Estimates for ideal, clean interfaces

[surrogate r2SCAN+rVV10] Au(111) (Fm-3m) on a WP₂(021) (Cmc2₁) substrate: ideal work of separation = 1.63 J m⁻²
[surrogate r2SCAN+rVV10] Ni₂Ge(100) (Pnma) on a TaN(10-10) (P-6m2) substrate: ideal work of separation = 1.7 J m⁻²
[surrogate r2SCAN+rVV10] R-3m B(01-12) on P212121 ZnO2H2(101): ideal work of separation = 1.91 J m⁻²
[surrogate r2SCAN+rVV10] CuPd(110)/BN(0001) (layered boron nitride structure) interface (remark: this method failed its lab check): ideal work of separation = 0.53 J m⁻²
[surrogate r2SCAN+rVV10] Hf₅Si₃(10-11) (P6₃/mcm) on a Co(10-11) (P6₃/mmc) substrate: ideal work of separation = 4.02 J m⁻²
[surrogate r2SCAN+rVV10] LuMg(110) (Pm-3m) on a CoB(001) (Pnma) substrate: ideal work of separation = 4.09 J m⁻²
[surrogate r2SCAN+rVV10] Ta(100) (Im-3m) on an Ag(111) (Fm-3m) substrate: ideal work of separation = 2.87 J m⁻²
[surrogate r2SCAN+rVV10] ZrRu(110) (Pm-3m) on a SiC₂N₄(111) (Pn-3m) substrate (remark: this method failed a lab check: work of separation): ideal work of separation = 1.98 J m⁻²
[surrogate r2SCAN+rVV10] KBrO₃(11-20) (R3m) on an Au₂O₃(010) (Fdd2) substrate: ideal work of separation = 1.18 J m⁻²
[surrogate r2SCAN+rVV10] Ni₂B(101) (I4/mcm) on a Ca₃PN(110) (Pm-3m) substrate (remark: this method failed a lab check: work of separation): ideal work of separation = 2.1 J m⁻²
[surrogate r2SCAN+rVV10] VIr₃(110) (Pm-3m) on a CuGaS₂(110) (I-42d) substrate (remark: this method failed a lab check: work of separation): ideal work of separation = 2.74 J m⁻²
[surrogate r2SCAN+rVV10] HfO₂(001) (Pbca) on a B(01-12) (R-3m) substrate: ideal work of separation = 2.63 J m⁻²
[surrogate r2SCAN+rVV10] KTaO₃(110) (Pm-3m) on a ScAlN₂(010) (Pmc2₁) [wurtzite (10-10)] substrate: ideal work of separation = 1.52 J m⁻²
[surrogate r2SCAN+rVV10] Immm V3B4(110) on Fm-3m BaS(100) (remark: this method failed a lab check: work of separation): ideal work of separation = 0.94 J m⁻²
[surrogate r2SCAN+rVV10] P63/mmc Zr(10-10) on I41/a CaWO4(101) (remark: this method failed a lab check: work of separation): ideal work of separation = 1.5 J m⁻²
[surrogate r2SCAN+rVV10] Cs₂GeF₆(110) (Fm-3m) on a Na₃OCl(110) (Pm-3m) substrate: ideal work of separation = 0.46 J m⁻²
[surrogate r2SCAN+rVV10] Ti₂Se(110) (Pnnm) on an AuSn₄(110) (Ccce) substrate: ideal work of separation = 2.59 J m⁻²
[surrogate r2SCAN+rVV10] P-6m2 MoC(10-10) on I-42m Cu2CdSnS4(001) (remark: this method failed a lab check: work of separation): ideal work of separation = 1.27 J m⁻²
[surrogate r2SCAN+rVV10] Fm-3m LuS(100) on Fm-3m LaSb(100): ideal work of separation = 0.81 J m⁻²
[surrogate r2SCAN+rVV10] Fm-3m Ag(111) on I-42m Cu2CdSnTe4(101) (remark: this method failed a lab check: work of separation): ideal work of separation = 1.24 J m⁻²
[surrogate r2SCAN+rVV10] Pm-3m CoGa(110) on I4122 CdAs2(100) (remark: this method failed a lab check: work of separation): ideal work of separation = 1.54 J m⁻²
[surrogate r2SCAN+rVV10] Mo₃Ge(100) (Pm-3n) on an InGaSb₂(100) (P-4m2) [zincblende (110)] substrate (remark: this method failed a lab check: work of separation): ideal work of separation = 2.38 J m⁻²
[surrogate r2SCAN+rVV10] LaPd₃(111) (Pm-3m) on a Hf₃AlN(001) (Cmcm) substrate: ideal work of separation = 2.89 J m⁻²
[surrogate r2SCAN+rVV10] ThGe(100) (Fm-3m) on a Mo₃Si(100) (Pm-3n) substrate: ideal work of separation = 2.82 J m⁻²